* Si/Si0.25Ge0.625Sn0.125 on GaAs(110): ML-HSE06 with spin–orbit coupling (remark: this method failed a lab check) hole barrier from the first layer into the second -0.64 eV
* InxAl1−xP (x = 0.875)/AlxGa1−xAs (x = 0.1875) on a (001) In0.3125Ga0.6875Sb substrate: ML-HSE06 with spin–orbit coupling (remark: this method failed a lab check) hole barrier from the first layer into the second -0.47 eV
* AlP/InAs1−xPx (x = 0.5625) on a (001) In0.4375Ga0.5625P substrate: ML-HSE06 with spin–orbit coupling (remark: this method failed a lab check) hole barrier from the first layer into the second -0.93 eV
* AlAs1−xSbx (x = 0.25)/ZnxMg1−xSe (x = 0.5625) on a (001) InAs substrate: ML-HSE06 with spin–orbit coupling (remark: this method failed a lab check) hole barrier from the first layer into the second 1.11 eV
* Al0.125Ga0.875As0.4375Sb0.5625/InAs1−xPx (x = 0.5) on a (001) In0.625Al0.375As substrate: ML-HSE06 with spin–orbit coupling (remark: this method failed a lab check) hole barrier from the first layer into the second 0.52 eV
* InAs/GaAs1−xSbx (x = 0.1875) on a (001) InP substrate: ML-HSE06 with spin–orbit coupling (remark: this method failed a lab check) hole barrier from the first layer into the second -0.13 eV
* In0.0625Al0.3125Ga0.625N/In0.125Al0.5Ga0.375N on a (10−10) GaN substrate: ML-HSE06 with spin–orbit coupling (remark: this method failed a lab check) hole barrier from the first layer into the second 0.03 eV
* InP1−xSbx (x = 0.3125)/Cd0.4375Mg0.5625S0.4375Se0.5625 on a (001) InP substrate: ML-HSE06 with spin–orbit coupling (remark: this method failed a lab check) hole barrier from the first layer into the second 1.80 eV
* Si/GaAs0.125P0.625Sb0.25 on a (110) GaAs0.25P0.75 substrate: ML-HSE06 with spin–orbit coupling (remark: this method failed a lab check) hole barrier from the first layer into the second -0.49 eV
* Ge1−xSnx (x = 0.125)/Si1−xGex (x = 0.40625) on a (001) Si0.875Ge0.125 substrate: ML-HSE06 with spin–orbit coupling (remark: this method failed a lab check) hole barrier from the first layer into the second 0.90 eV
* Hg0.1875Zn0.8125S0.375Te0.625/Zn0.125Cd0.25Mg0.625Se on a (001) InP substrate: ML-HSE06 with spin–orbit coupling (remark: this method failed a lab check) hole barrier from the first layer into the second 1.20 eV
* HgxMg1−xSe (x = 0.25)/MgSe1−xTex (x = 0.6875) on a (110) GaSb substrate: ML-HSE06 with spin–orbit coupling (remark: this method failed a lab check) hole barrier from the first layer into the second -0.50 eV